Please note that all values here are machine-learned estimates of the indicated method's results, not actual calculations or measurements. Some random noise has been added.

The predicted defect-pair binding energy (all species neutral, positive for attraction) for the 1NN complex of the Hf_Mo substitutional defect with an extra Co atom on the monolayer in MoSe2 monolayer, using ML-DFT-HSE06, is 2.0 eV.
Result for interstitial Ti next to interstitial Zr in zinc-blende ZnS (F-43m), ML-DFT-HSE06 level, pair binding energy (neutral pair from neutral constituents, positive = bound): 2.1 eV.
Evaluating the binding energy E_b (neutral pair from neutral constituents, positive means attraction) for a V_O-C_Sn pair in α-tin(II) oxide (#129) with ML-DFT-HSE06 gives 1.05 eV.
The binding energy (neutral defects, positive if bound) obtained with ML-DFT-HSE06 for Cr on La's site next to W on La's site in hexagonal La2O3 (P-3m1) is 0.25 eV.
In the ML-DFT-HSE06 description of Cr on La's site next to H on O's site in rhombohedral LaAlO3 (R-3c), the complex binding energy for neutral defects (> 0 is attractive) is about 0.0 eV.
The ML-DFT-HSE06 value of the binding energy (positive means attraction) for neutral pair from neutral constituents for the molybdenum-nitrogen pair (MoSi–NC) in 4H-silicon carbide is 2.9 eV.
This section concerns F on O's site next to interstitial Ni in rhombohedral LaAlO3 (R-3c), whose complex binding energy for neutral defects (> 0 is attractive) in ML-DFT-HSE06 is 0.46 eV.
Using ML-DFT-HSE06, we find that the binding energy (positive means attraction) for neutral defects for Li<sub>Al</sub>–Pt<sub>La</sub> in rhombohedral perovskite lanthanum aluminate is 0.2 eV.
Estimated binding energy (positive if they attract) (between neutral defects) for the La_Al-S_O complex in corundum (Al2O3) (ML-DFT-HSE06): 0.7 eV.
The ML-DFT-HSE06 number for the binding energy Eb (energy released on pairing) for neutral pair from neutral constituents of Si on Ga's site next to Zr on Ga's site in zinc-blende GaAs (F-43m) is 0.37 eV.
In ML-DFT-HSE06, the binding energy (positive if they attract) (between neutral defects) associated with a Fe-for-B substitution neighboring a Nb interstitial defect in cubic boron arsenide (F-43m) is about 1.89 eV.
With exchange and correlation described by ML-DFT-HSE06, the binding energy E_b for neutral pair from neutral constituents (> 0 is attractive) for an O vacancy adjacent to a Fe dopant on a Ti site in anatase TiO₂ (I4₁/amd) is 2.81 eV.
Estimated binding energy E_b (neutral defects, isolated defects minus complex) for the Sc(Si)–Au(i) complex in sinoite (disilicon dinitride oxide) (ML-DFT-HSE06): 1.98 eV.
